Estimates for ideal, clean interfaces

crystal & method & remark & ideal work of separation [J/m2] \\
\hline
Na(110) on YSi(010) (CrB structure) & ML-predicted r2SCAN+rVV10 & this method has passed no lab check, and failed one on pairs that react & 0.7 \\
Ia3̄ indium oxide (110) with a P4₂/nmc zirconia(100) overlayer & ML-predicted r2SCAN+rVV10 & - & 2.9 \\
P4̄3n silver phosphate (110) with a Pnma lanthanum yttrium oxide (100) overlayer & ML-predicted r2SCAN+rVV10 & - & 1.3 \\
P4/mbm Nb₃B₂(111) with a P4₂/mnm dititanium nitride (210) overlayer & ML-predicted r2SCAN+rVV10 & - & 4.6 \\
P63/mmc BaAgP(10-10) on Pnma BaH2(011) & ML-predicted r2SCAN+rVV10 & - & 0.7 \\
R3m germanium telluride (112̄0) with a P6₃/mmc titanium(0001) overlayer & ML-predicted r2SCAN+rVV10 & this method failed a lab check: work of separation & 2.7 \\
Cmcm YGe(001) with a P6̄m2 tungsten carbide (101̄0) overlayer & ML-predicted r2SCAN+rVV10 & - & 2.7 \\
P3̄m1 nickel ditelluride (0001) with a P4₂/nmc Nb₄O₅(201) overlayer & ML-predicted r2SCAN+rVV10 & - & 1.4 \\
P63/mmc AlTi4N3(0001) on I-42d CuAlS2(101) & ML-predicted r2SCAN+rVV10 & this method failed a lab check: work of separation & 2.6 \\
I4₁md tantalum phosphide (001) with a Fm3̄m zirconium nitride (100) overlayer & ML-predicted r2SCAN+rVV10 & - & 5.4 \\
Pm-3m HfRu(110) on I41/amd WB(001) & ML-predicted r2SCAN+rVV10 & - & 5 \\
P42/mnm Bi2MgO6(100) on P-31m CdAs2O6(10-10) & ML-predicted r2SCAN+rVV10 & - & 1.6 \\
R3m molybdenum disulfide (0001) with a P6₃/mmc titanium(0001) overlayer & ML-predicted r2SCAN+rVV10 & this method failed a lab check: work of separation & 2.1 \\
P3̄m1 AgScSe₂(101̄0) with a Cc Cu₂SiSe₃(010) overlayer & ML-predicted r2SCAN+rVV10 & - & 0.4 \\
Pm-3m Pd3Sn(110) on I4/mmm NbPd3(001) & ML-predicted r2SCAN+rVV10 & - & 4 \\
P2₁3 cobalt monosilicide (100) with a Pm3̄m iron rhodium (100) overlayer & ML-predicted r2SCAN+rVV10 & - & 4.2 \\
P63/mmc Tc(10-10) on R-3m RbNdSe2(0001) & ML-predicted r2SCAN+rVV10 & this method failed a lab check: work of separation & 0.5 \\
P4/nmm lanthanum oxyfluoride (100) with a Cmcm BaPd(010) overlayer & ML-predicted r2SCAN+rVV10 & this method failed a lab check: work of separation & 0.6 \\
P4₂/mnm magnesium fluoride (110) with a P2₁/c Pt₅Se₄(001) overlayer & ML-predicted r2SCAN+rVV10 & this method failed a lab check: work of separation & 0.4 \\
Fm3̄m potassium hydride (100) with a Pnma platinum silicide (011) overlayer & ML-predicted r2SCAN+rVV10 & this method failed a lab check: work of separation & 1 \\
Pca2₁ zirconia(110) with a Pm3̄m YbIn(110) overlayer & ML-predicted r2SCAN+rVV10 & this method failed a lab check: work of separation & 2.5 \\
calcium(001)/platinum silicide (111) & ML-predicted r2SCAN+rVV10 & this method has passed no lab check, and failed one on pairs that react & 2.3 \\
Imm2 SrSi₆N₈(100) with a Fm3̄m platinum(111) overlayer & ML-predicted r2SCAN+rVV10 & this method failed a lab check: work of separation & 2.5 \\
P4/mmm CoPt(001) with an Imma BaAg₂(112) overlayer & ML-predicted r2SCAN+rVV10 & - & 2.4 \\
P4/mmm PdHg(111) with a P4/mbm Mo₃B₂(100) overlayer & ML-predicted r2SCAN+rVV10 & - & 3.2 \\
I4/mcm Cr₅B₃(001) with a Fm3̄m actinium(100) overlayer & ML-predicted r2SCAN+rVV10 & - & 3.5 \\
Fm-3m Au(110) on P4mm BaTiO3(100) & ML-predicted r2SCAN+rVV10 & this method failed a lab check: work of separation & 1.1 \\
R3̄c iridium trifluoride (011̄2) with an I4/mmm Hf₃Te₂(001) overlayer & ML-predicted r2SCAN+rVV10 & this method failed a lab check: work of separation & 0.6 \\
P3̄m1 SrZn₂As₂(0001) with a P6₄22 tantalum disilicide (0001) overlayer & ML-predicted r2SCAN+rVV10 & this method failed a lab check: work of separation & 1.6 \\
I4/mmm RbAgO(101) with a Cmcm scandium monogermanide (001) overlayer & ML-predicted r2SCAN+rVV10 & this method failed a lab check: work of separation & 1.4 \\
Immm V₃B₄(001) with a Fm3̄m hafnium carbide (100) overlayer & ML-predicted r2SCAN+rVV10 & - & 3.8 \\
R3̄m PdCoO₂(0001) with a C2/c Cu₆Sn₅(100) overlayer & ML-predicted r2SCAN+rVV10 & - & 3.7 \\